Surrogate-model predictions

- h-BN (space group P63/mmc), C_N substitution next to a La_B substitution: ML-predicted HSE06 (remark: shallow levels aren't counted) transition level above valence band (+2/+1) 0.32 eV
- θ-Al2O3 (space group C2/m), phosphorus on the oxygen site beside phosphorus on the oxygen site: ML-estimated HSE06 (remark: shallow levels aren't counted) E_C − ε(0/-2) 2.2 eV
- 4H-SiC (space group P63mc), Cl_C-Sb_Si pair: estimated HSE06 complex binding energy, Cl_C(+3) + Sb_Si(+1) → Cl_C–Sb_Si(+4) -1.97 eV
- ZrO2 (space group P21/c), +3 state of Sb(i), monoclinic: ML-predicted r2SCAN migration barrier 2.45 eV
- ferroelectric orthorhombic HfO2, O_i defect and Al occupying one Hf site side by side: ML-HSE06 (remark: shallow levels aren't counted) charge transition level (+1/0) below the conduction band minimum 4.73 eV
- bixbyite In2O3 (space group Ia-3), F at an O site paired with a Na_In substitution: ML-HSE06 energy gain upon F_O(+1) + Na_In(+1) → F_O–Na_In(+2) 0.44 eV
- ZnTe, C_int, q = 0, zinc-blende: ML-predicted HSE06 rate-limiting migration barrier 0.77 eV
- cubic Sc2O3 (space group Ia-3), Br on O's site next to interstitial O: surrogate HSE06 binding energy (positive if they attract) (Fermi level at the conduction band's bottom) 0.2 eV
- wurtzite GaN (space group P63mc), complex of fluorine at a nitrogen site and a rhenium atom occupying a gallium site: ML-estimated HSE06 fixed-charge binding energy for F_N(0) + Re_Ga(0) → F_N–Re_Ga(0) 1.19 eV
- InP (space group F-43m), interstitial Ru in charge state +1, zinc-blende: estimated HSE06 energy barrier for diffusion (excluding formation) 0.94 eV
- β-Ga2O3, Ca_Ga-Mg_Ga complex: ML-HSE06 (remark: shallow levels aren't counted) ε(+1/0) − E_V 0.62 eV
- wurtzite AlN (space group P63mc), Mg on Al's site next to interstitial Li: surrogate HSE06 neutral binding energy 5.73 eV
- hexagonal La2O3, complex of a Se atom occupying an O site and a Si_O substitution: surrogate HSE06 binding energy for E_F pinned at mid-gap 1.18 eV
- β-Si3N4, Sn in interstitial configuration carrying total charge +4: ML-predicted HSE06 activation energy for migration 0.6 eV
- zinc-blende GaAs, Mn on Ga's site next to interstitial Co: ML-estimated HSE06 binding energy (positive if they attract) (Fermi level at the valence band's top) 0.19 eV
- wurtzite ZnO, nearest-neighbor pair of interstitial iron and silicon replacing a zinc atom: ML-predicted HSE06 binding energy (positive if they attract) (Si_Zn(+2) + Fe_i(+2) → Si_Zn–Fe_i(+4)) -1.71 eV
- α-quartz SiO2 (space group P3221), As on Si's site next to Fe on Si's site: ML-HSE06 (remark: shallow levels aren't counted) +1/0 level below the conduction band minimum 6.66 eV
- diamond cubic Si (space group Fd-3m), interstitial Cu atom in the first coordination shell of substitutional Au on the Si site: estimated HSE06 binding energy at E_F = the valence band's top 0.31 eV
- cubic BAs, Ti_B-Li_i complex: ML-estimated HSE06 binding energy of the +1 complex 0.39 eV
- sinoite (Si2N2O), Ti on Si's site next to interstitial C: surrogate HSE06 energy gain upon Ti_Si(0) + C_i(0) → Ti_Si–C_i(0) 0.76 eV
- HfSiO4 (space group I41/amd), C_Si-P_Si pair: surrogate HSE06 binding energy with the Fermi level at the valence band's top -0.55 eV
- ZnS (space group F-43m), fluorine migration by the interstitial mechanism, zinc-blende, charge -1: ML-HSE06 rate-limiting migration barrier 1.17 eV
- 2H-WS2, Be on W's site next to La on W's site: ML-HSE06 energy gain upon Be_W(-1) + La_W(-1) → Be_W–La_W(-2) 1.19 eV
- InGaZnO4 (space group P2/m), I-on-O substitution with the Na-on-In substitution as its nearest neighbour, an ordered alloy: ML-HSE06 neutral-state association energy 4.16 eV